Machine-learning estimates, not calculations

When a cubic Pd3Sn(111)/tetragonal TiGa3(101) junction is calculated with ML-predicted r2SCAN+rVV10, the work of separation (WoS) is 2.89 J/m2.
When a cubic yttrium dihydride (111)/cubic lithium bromide (100) junction is calculated with ML-predicted r2SCAN+rVV10 (remark: this method failed a lab check: work of separation), the work of separation (WoS) is 0.4 J/m2.
When a tetragonal niobium tetratelluride (111)/orthorhombic TaNi3(010) junction is calculated with ML-predicted r2SCAN+rVV10, the work of separation (WoS) is 3.14 J/m2.
We ran ML-predicted r2SCAN+rVV10 on W(110) on SiC(10−10) (4H structure) (remark: this method failed its lab check) and found that its interfacial cleavage energy is 3.87 J/m2.
When a cubic aluminum phosphide (110)/cubic sodium fluoride (100) junction is calculated with ML-predicted r2SCAN+rVV10, the work of separation (WoS) is 0.54 J/m2.
When a cubic HoHg(111)/cubic YIr2(111) junction is calculated with ML-predicted r2SCAN+rVV10, the work of separation (WoS) is 3.95 J/m2.
When a tetragonal iron platinum (100)/cubic sodium chloride (100) junction is calculated with ML-predicted r2SCAN+rVV10 (remark: this method failed a lab check: work of separation), the work of separation (WoS) is 0.58 J/m2.
When an orthorhombic molybdenum trioxide (100)/tetragonal strontium disulfide (001) junction is calculated with ML-predicted r2SCAN+rVV10, the work of separation (WoS) is 0.53 J/m2.
We ran ML-predicted r2SCAN+rVV10 on the ditantalum silicide (112)–cadmium(0001) interface (remark: this method has passed no lab check, and failed one on pairs that react) and found that its interfacial cleavage energy is 2.06 J/m2.
When an orthorhombic Pd3Te2(010)/cubic germanium(110) junction is calculated with ML-predicted r2SCAN+rVV10 (remark: this method failed a lab check: work of separation), the work of separation (WoS) is 1.83 J/m2.
We ran ML-predicted r2SCAN+rVV10 on a hexagonal ruthenium(10-10)/cubic MgAg(100) junction and found that its work of separation (WoS) is 3.07 J/m2.
We ran ML-predicted r2SCAN+rVV10 on an orthorhombic vanadium monoboride (111)/tetragonal Ba2Nb5O9(001) junction and found that its work of separation (WoS) is 2.06 J/m2.
We ran ML-predicted r2SCAN+rVV10 on a rhombohedral nickel carbide (11-23)/cubic LaRh2(100) junction and found that its work of separation (WoS) is 3.52 J/m2.
We ran ML-predicted r2SCAN+rVV10 on Fm-3m Ir(110) on Pnma TiSi(001) and found that its work of separation (WoS) is 4.71 J/m2.
When a tetragonal MnGa(001)/hexagonal strontium(10-11) junction is calculated with ML-predicted r2SCAN+rVV10, the work of separation (WoS) is 1.97 J/m2.
When a cubic Cu3Au(110)/cubic zirconium dodecaboride (110) junction is calculated with ML-predicted r2SCAN+rVV10, the work of separation (WoS) is 3.57 J/m2.